| Formula | Symmetry | Case | Theory | Vacuum work function [eV] |
|---|---|---|---|---|
| cubic MoNi10B3 | Fm-3m, No. 225 | (100) facet | ML-DFT (r2SCAN) | 4.89 |